Learned estimates of DFT results for possibly hypothetical materials

- Rb2TeCl6 (110) on MgBr2 (0001): ML-r²SCAN+rVV10 (remark: this method failed a lab check) W_sep 0.1 J/m2
- Au (111) on KBiS2 (10-14): ML-r²SCAN+rVV10 (remark: this method failed a lab check) W_sep 0.8 J/m2
- Mo3Si (100) on NdCd (110): ML-r²SCAN+rVV10 (remark: this method failed a lab check) W_sep 2.9 J/m2
- fcc Co (100) on W2C (111): ML-r²SCAN+rVV10 (remark: this method failed a lab check) W_sep 4.4 J/m2
- TaAs2 (20-1) on GdGaO3 (100): ML-r²SCAN+rVV10 (remark: this method failed a lab check) W_sep 1.1 J/m2
- K (110) on TiO2 (101) (P42/mnm): ML-r²SCAN+rVV10 (remark: this method failed a lab check) W_sep 0.9 J/m2
- ScAs (100) on KSmS2 (0001), fit 2: ML-r²SCAN+rVV10 (remark: this method failed a lab check) W_sep 0.2 J/m2
- P63/mcm Hf5Al3N(10-10) on Fm-3m Cu(100), fit 2: ML-r²SCAN+rVV10 (remark: this method failed a lab check) W_sep 3.4 J/m2
- SrPd2 (100) on hexagonal MoS2 (0001), fit 2: ML-r²SCAN+rVV10 (remark: this method failed a lab check) W_sep 1.1 J/m2
- monoclinic MoO2 (10-1) on Ru (10-11): ML-r²SCAN+rVV10 (remark: this method failed a lab check) W_sep 2.9 J/m2
- hexagonal CdS (10-10) on CuInTe2 (001): ML-r²SCAN+rVV10 (remark: this method failed a lab check) W_sep 0.5 J/m2
- P21/c Bi2O3(010) on Cm ScAl3N4(010) [wurtzite (11-20)]: ML-r²SCAN+rVV10 (remark: this method failed a lab check) W_sep 1.3 J/m2
- C2/c SrGeO3(100) on Fm-3m PbS(110): ML-r²SCAN+rVV10 (remark: this method failed a lab check) W_sep 0.6 J/m2
- Ti5Si4 (100) on SrPd5 (0001): ML-r²SCAN+rVV10 (remark: this method failed a lab check) W_sep 4.7 J/m2
- I41md NbP(001) on Fd-3m C(111): ML-r²SCAN+rVV10 (remark: this method failed a lab check) W_sep 5.9 J/m2
- TiSi2 (001) (Fddd) on Rb2Se (111): ML-r²SCAN+rVV10 (remark: this method failed a lab check) W_sep 0.4 J/m2
- Fm-3m Au(110) on I4/mmm Bi2O2Se(112): ML-r²SCAN+rVV10 (remark: this method failed a lab check) W_sep 1.1 J/m2
- Pmc21 ScAlN2(100) [wurtzite (11-20)] on Fd-3m MgAl2O4(100), fit 2: ML-r²SCAN+rVV10 (remark: this method failed a lab check) W_sep 3.0 J/m2
- Ga3PO7 (11-20) on BaSnO3 (110): ML-r²SCAN+rVV10 (remark: this method failed a lab check) W_sep 2.3 J/m2
- Ti2AlN (0001) on CrN (100): ML-r²SCAN+rVV10 (remark: this method failed a lab check) W_sep 4.0 J/m2
- LiCl (100) on Pb2OClF (001): ML-r²SCAN+rVV10 (remark: this method failed a lab check) W_sep 0.4 J/m2
- Te (10-10) on Xe (110): ML-r²SCAN+rVV10 (remark: this method failed a lab check) W_sep 0.1 J/m2
- TaAs (001) on AlP (110): ML-r²SCAN+rVV10 (remark: this method failed a lab check) W_sep 3.0 J/m2
- Sn (100) on Co2MnAl (110): ML-r²SCAN+rVV10 (remark: this method failed a lab check) W_sep 2.5 J/m2